Calculated results with some random noise added

approximate HSE06 gives an O_C substitution paired with an O atom occupying a C site in 3C-SiC in F-43m a binding energy (attraction positive) for O_C(+2) + O_C(+2) → O_C–O_C(+4) of -1.18 eV.
approximate HSE06 gives a nearest-neighbor pair of Pt at a Si site and As on the Si site in silicon a binding energy of the neutral pair of 1.09 eV.
approximate HSE06 gives Y substituting for Hf immediately neighbouring one Li atom in an interstitial position in monoclinic HfO2 in P21/c (remark: some electrons of Y_Hf–Li_i(-2) may be the host's own) a (0/-2) level measured from the valence band maximum of 6.29 eV.
approximate HSE06 gives N on O's site next to Nb on Sn's site in rutile SnO2 in P42/mnm (remark: N_O–Nb_Sn(+6) may not be converged; the host may rearrange around N_O–Nb_Sn(+6); N_O(+5) can rearrange into a lower defect; N_O(+5) may not be converged; the host may rearrange around N_O(+5)) an energy gain upon N_O(+5) + Nb_Sn(+1) → N_O–Nb_Sn(+6) of 0.03 eV.
approximate HSE06 predicts that an interstitial H atom directly beside the Ge-on-Al substitution in wurtzite AlN has a binding energy (attraction positive) for Ge_Al(-1) + H_i(-1) → Ge_Al–H_i(-2) of 0.16 eV.
approximate HSE06 predicts that substitutional F on the O site immediately neighbouring substitutional F on the O site in wurtzite BeO (remark: F_O–F_O(-3) may not be converged) has a transition level above valence band (-2/-3) of 8.37 eV.
approximate HSE06 predicts that a nearest-neighbor pair of Y on the Zr site and an Al atom occupying a Zr site in Hf0.5Zr0.5O2 in hafnia's polar orthorhombic form, with Hf and Zr in alternate (001) planes (remark: the host may rearrange around Al_Zr–Y_Zr(+1)) has a +1/0 thermodynamic level (from VBM) of 0.77 eV.
approximate HSE06 gives a Sn atom occupying a Zn site next to a V_O vacancy in B4 ZnO (remark: Sn_Zn–v_O(+4) may not be converged) a +4/+2 thermodynamic level (from VBM) of 0.24 eV.
approximate HSE06 gives F at a site normally held by O and one Nb atom in place of a host Ti atom side by side in anatase TiO2 a neutral binding energy of -0.24 eV.
approximate r2SCAN predicts that Ar interstitial, q = 0 in rock-salt MgO has a long-range migration barrier (in all three dimensions) of 0.2 eV.
approximate r2SCAN gives the H interstitial carrying total charge +1 in LaAlO3 (rhombohedral) a diffusion barrier (in all three dimensions) of 0.63 eV.
approximate r2SCAN gives Be substituting Ga and migrating via a Ga vacancy in charge state -4 in GaSb (zinc-blende) (remark: The guest and the vacancy have formal charges of one sign, so they may repel, and be kept together only by the definition) a migration barrier (in all three dimensions) of 2.09 eV.
approximate HSE06 gives N substituting for O in α-Al2O3 a location of ε(0/-1) above the valence band edge of 2.71 eV.
approximate HSE06 gives the Ga_In-V_In pair in bixbyite In2O3 in Ia-3 a complex binding energy, Ga_In(0) + v_In(0) → Ga_In–v_In(0) of 0.23 eV.
approximate HSE06 predicts that B on Ga's site next to Ca on Ga's site in wurtzite GaN has a E(+1/0) − E_VBM of 0.18 eV.
approximate HSE06 gives the first-neighbour pair formed by one Al atom in place of a host Zr atom and Ga substituting for Zr in monoclinic ZrO2 in P21/c (remark: the host may rearrange around Al_Zr–Ga_Zr(+2); the host may rearrange around Al_Zr–Ga_Zr(+1)) a transition level above valence band (+2/+1) of 0.3 eV.
approximate HSE06 predicts that the O_N-Si_B pair in h-BN in P63/mmc has a +2/+1 charge-state transition energy above the VBM of 2.48 eV.
approximate HSE06 gives oxygen replacing a carbon atom paired with substitutional sulfur on the carbon sublattice in diamond (remark: O_C–S_C(-2) has rearranged away from the named sites) a binding energy (positive if they attract) (O_C(-2) + S_C(0) → O_C–S_C(-2)) of 6.34 eV.
approximate HSE06 gives a nearest-neighbor pair of silicon at a nitrogen site and carbon in place of one nitrogen atom in beta-Si3N4 (remark: the host may rearrange around C_N–Si_N(+4); C_N–Si_N(+4) may not be converged) a binding energy of the complex formed via C_N(+1) + Si_N(+2) + h⁺ → C_N–Si_N(+4) of 0.75 eV.
approximate HSE06 predicts that Si in place of one Hf atom paired with Y on the Hf site in hafnon (HfSiO4) has a transition level above valence band (0/-1) of 1.33 eV.
approximate HSE06 gives the O vacancy directly beside N substituting for O in zircon (ZrSiO4) a transition level above valence band (-1/-3) of 6.66 eV.
approximate r2SCAN predicts that vacancy-mediated Pt diffusion in Al in Fm-3m (fcc, on Al's site, paired with a vacancy of Al) has an energy barrier for diffusion (excluding formation) (in all three dimensions) of 1.3 eV.
approximate HSE06 predicts that an extra H atom between lattice sites and an empty S lattice site on neighbouring sites in tungstenite (WS2) in P63/mmc has a transition level above valence band (0/-1) of 0.7 eV.
approximate HSE06 gives one N atom in place of a host O atom as a nearest neighbour of Mg occupying one Si site in α-quartz SiO2 in P3221 (remark: Mg_Si–N_O can rearrange into a lower defect; the host may rearrange around Mg_Si(+1); a lower state of Mg_Si(+1) may be missing) a pair binding energy for a Fermi level at the valence band's top of 4.96 eV.
approximate HSE06 predicts that a missing F atom beside the F vacancy in cubic CaF2 has a ε(+1/0) − E_V of 7.33 eV.
approximate HSE06 predicts that a nearest-neighbor pair of a Si_Ga substitution and a Ca_Ga substitution in β-Ga2O3 has a charge-conserving binding energy for Ca_Ga(0) + Si_Ga(+1) → Ca_Ga–Si_Ga(+1) of 0.07 eV.
approximate HSE06 gives lithium in place of one zinc atom next to a missing zinc atom in zinc-blende ZnSe (remark: Li_Zn–v_Zn can rearrange into a lower defect) a transition level below conduction band (-2/-3) of 1.25 eV.
approximate HSE06 predicts that mobile interstitial Mo with charge +2 in WSe2 (bulk 2H, unpaired electrons: 4) (remark: r2SCAN's barrier changed by -0.13 eV from the smaller supercell to the larger, so it may not be converged in the cell's size) has a migration enthalpy (within the (0 0 1) plane) of 0.97 eV.
approximate r2SCAN gives germanium migration by the interstitial mechanism in SnO in P4/nmm (tetragonal, charge +2) a migration barrier (within the (0 0 1) plane) of 0.97 eV.
approximate HSE06 gives Ge on La's site next to Si on La's site in hexagonal La2O3 (remark: some electrons of Ge_La–Si_La(-4) may be the host's own; Ge_La–Si_La(-4) may not be converged; the host may rearrange around Ge_La–Si_La(-4)) a transition level above valence band (-2/-4) of 5.38 eV.